Output of a DFT surrogate for known or invented materials (not first-principles results):

Calculations on the (011) surface of W20Os7Au3 (space group Amm2) with ML-DFT-r2SCAN yield a specific surface energy of 3.14 J m⁻². Calculations on the (001) surface of LaZrAsO6 (space group Pna21) with ML-DFT-r2SCAN yield a specific surface energy of 1.09 J m⁻². With ML-r2SCAN+U+rVV10, we obtain for the (011) orthorhombic Rh2CoO4 surface (space group Imma) a specific surface energy of 1.87 J m⁻². Calculations on the (0001) hexagonal Ni4CoY surface (space group P-6m2) with ML-DFT-PBEsol yield a specific surface energy of 2.25 J m⁻². Calculations on the (112) surface of LaAuIn5 (space group P4/mmm) with ML-DFT-r2SCAN yield a specific surface energy of 0.59 J m⁻². Calculations on the (211) tetragonal TiIrCdAgTe4 surface (space group I-4) with ML-DFT-r2SCAN yield a specific surface energy of 0.39 J m⁻². With ML-r2SCAN+rVV10, we obtain for the (100) monoclinic CdP2 surface (space group P21/c) a specific surface energy of 0.59 J m⁻². With ML-DFT-r2SCAN, we obtain for the (100) cubic TeAs2 surface (space group Pa-3) a specific surface energy of 0.12 J m⁻². With ML-DFT-r2SCAN, we obtain for the (120) surface of NiCu(PO4)(OH) (space group P212121) a specific surface energy of 0.88 J m⁻². With ML-r2SCAN+rVV10, we obtain for the (110) tetragonal ordered Ga0.5Al0.5Bi surface (space group I-42d) a specific surface energy of 0.56 J m⁻². With ML-r2SCAN+rVV10, we obtain for the (110) tetragonal ordered Sn0.25Ge0.5Si0.25 surface (space group I-42d) a specific surface energy of 1.18 J m⁻². Calculations on the (001) orthorhombic ZnPd5Mg2 surface (space group Pbam) with ML-DFT-r2SCAN yield a specific surface energy of 1.52 J m⁻². With ML-DFT-r2SCAN, we obtain for the (10-3) monoclinic YLaBaSi3O10 surface (space group P21/m) a specific surface energy of 1.01 J m⁻². Calculations on the (100) orthorhombic Ti7Ca7Sr10 surface (space group Pna21) with ML-r2SCAN+rVV10 yield a specific surface energy of 0.53 J m⁻². Calculations on the (10-17) rhombohedral Rh3MnCa2 surface (space group R-3m) with ML-DFT (LDA) yield a specific surface energy of 1.59 J m⁻². Calculations on the (112) tetragonal TaGe2 surface (space group P4/nmm) with ML-DFT-r2SCAN yield a specific surface energy of 1.56 J m⁻². With ML-DFT-r2SCAN, we obtain for the (010) surface of Ca4TeP2O4 (space group Pbam) a specific surface energy of 0.67 J m⁻². With ML-DFT-r2SCAN, we obtain for the (331) surface of Ta2VRe (space group Fm-3m) a specific surface energy of 3.14 J m⁻². With ML-r2SCAN+rVV10, we obtain for the (023) surface of ThSiO (space group Cmcm) a specific surface energy of 1.26 J m⁻². With ML-DFT (LDA), we obtain for the (021) orthorhombic ordered ZrVSiTe1.5S0.5 surface (space group F222) a specific surface energy of 0.98 J m⁻². Calculations on the (111) orthorhombic CuNiTh surface (space group Pmma) with ML-DFT-r2SCAN yield a specific surface energy of 1.31 J m⁻². Calculations on the (001) monoclinic Ga4O9B2 surface (space group C2/m) with ML-DFT-r2SCAN yield a specific surface energy of 0.92 J m⁻². Calculations on the (101) surface of MgAl2O4 (space group I41/amd) with ML-DFT-r2SCAN yield a specific surface energy of 1.96 J m⁻². With ML-DFT-r2SCAN, we obtain for the (101) tetragonal AuGe3Se2 surface (space group I4/mmm) a specific surface energy of 0.31 J m⁻².